Estimated by a model fitted to DFT

We ran surrogate HSE06 on Ti_i migration in 4H-SiC (#186) (1+ charge state) and found that its migration barrier is 2.95 eV.